These calculated values have been blurred a little, so none is exact

{"compound": "zinc-blende CdTe", "system": "single Ag atom replacing Cd in the first coordination shell of P substituting for Te", "method": "approximate HSE06", "thermodynamic -1/-2 level above the valence band [eV]": 0.86}
{"compound": "bulk 2H-WSe2", "system": "P at a site normally held by Se in the first coordination shell of the Re-on-W substitution", "method": "approximate HSE06", "remark": "at or just beyond a band edge in HSE06", "0/-1 level, VBM-referenced [eV]": 1.27}
{"compound": "cubic Y2O3", "space_group": "Ia-3", "system": "substitutional F on the O site as a nearest neighbour of a vacancy left by a missing Y atom", "method": "approximate HSE06", "remark": "the host may rearrange around F_O–v_Y(+2); the host may rearrange around F_O–v_Y(+1)", "transition level above valence band (+2/+1) [eV]": 0.98}
{"compound": "monoclinic HfO2", "space_group": "P21/c", "system": "In_Hf-In_Hf pair", "method": "approximate HSE06", "location of ε(0/-2) above the valence band edge [eV]": 0.89}
{"compound": "Hf0.5Zr0.5O2 in hafnia's polar orthorhombic form, with Hf and Zr in alternate (001) planes", "system": "nearest-neighbor pair of silicon substituting for hafnium and nitrogen substituting for oxygen", "method": "approximate HSE06", "thermodynamic +2/-1 level above the valence band [eV]": 1.72}
{"compound": "wurtzite ZnO", "system": "S on O's site next to Sn on Zn's site", "method": "approximate HSE06", "energy of the +2/0 transition above the valence band top [eV]": 2.71}
{"compound": "silicon", "system": "Al on Si's site next to Pt on Si's site", "method": "approximate HSE06", "(0/-1) level measured from the valence band maximum [eV]": 0.8}
{"compound": "beta-Si3N4", "space_group": "P63/m", "system": "one Mg atom in place of a host Si atom directly beside one Mg atom in place of a host Si atom", "method": "approximate HSE06", "remark": "the host may rearrange around Mg_Si–Mg_Si(+1); a lower state of Mg_Si–Mg_Si(+1) may be missing; the host may rearrange around Mg_Si–Mg_Si(0)", "+1/0 level, VBM-referenced [eV]": 0.08}
{"compound": "wurtzite AlN", "system": "H at an interstitial site paired with substitutional Zr on the Al site at nearest-neighbour distance", "method": "approximate HSE06", "+2/0 charge-state transition energy above the VBM [eV]": 2.25}
{"compound": "CaF2", "space_group": "Fm-3m", "system": "Y_Ca substitutional defect and a vacancy on the F sublattice side by side", "method": "approximate HSE06", "ε(+1/0) above the valence band maximum [eV]": 7.81}
{"compound": "corundum (Al2O3)", "system": "La-on-Al substitution paired with Hf at a site normally held by Al at nearest-neighbour distance", "method": "approximate HSE06", "ε(0/-1) referenced to the valence band edge [eV]": 7.06}
{"compound": "4H-SiC", "system": "Si occupying one C site next to a single Mg atom replacing Si", "method": "approximate HSE06", "(+3/0) level measured from the valence band maximum [eV]": 0.92}
{"compound": "low quartz (SiO2)", "system": "C on O's site next to interstitial K", "method": "approximate HSE06", "ε(0/-1) referenced to the valence band edge [eV]": 4.7}
{"compound": "hexagonal La2O3", "space_group": "P-3m1", "system": "vacancy on the O site", "method": "approximate HSE06", "+1/0 thermodynamic level (from VBM) [eV]": 4.55}
{"compound": "monoclinic ZrO2", "space_group": "P21/c", "system": "Ge_Zr-Ta_Zr pair", "method": "approximate HSE06", "remark": "some electrons of Ge_Zr–Ta_Zr(-2) may be the host's own", "-1/-2 level, VBM-referenced [eV]": 4.74}
{"compound": "zinc-blende GaP", "system": "O_P-Si_Ga pair", "method": "approximate HSE06", "remark": "O_P–Si_Ga(-2) has rearranged away from the named sites", "0/-2 level, VBM-referenced [eV]": 1.39}